# Surrogate-model predictions for real and hypothetical materials (not first-principles results)

| Crystal | Method | d$_{min}$ (film–substrate) [Å] |
|---|---|---|
| Cu$_2$GeTe$_3$(121) [Imm2] deposited on InAs(110) [F-43m] | ML-r²SCAN+rVV10 | 2.4 |
| NbPd$_3$(112) [I4/mmm] deposited on Tb(0001) [P6$_3$/mmc], coincidence cell 4 | ML-r²SCAN+rVV10 | 2.7 |
| Y$_5$Ge$_3$(0001) [P6$_3$/mcm] deposited on BaSnO$_3$(100) [Pm-3m] | ML-r²SCAN+rVV10 | 2.2 |
| Li$_3$P(0001) [P6$_3$/mmc] deposited on KAs(010) [P2$_1$2$_1$2$_1$] | ML-r²SCAN+rVV10 | 2.5 |
| MgB$_4$(101) [Pnma] deposited on KN$_3$(001) [I4/mcm] | ML-r²SCAN+rVV10 | 1.8 |
| P42/mmc PtS(101) on R-3c MgCO3(10-14) | ML-r²SCAN+rVV10 | 2.3 |
| NbIr$_3$(111) [Pm-3m] deposited on AgCuS(110) [Cmcm] | ML-r²SCAN+rVV10 | 2.4 |
| Y$_2$C(0001) [R-3m] deposited on Mo$_2$B(101) [I4/mcm] | ML-r²SCAN+rVV10 | 2.6 |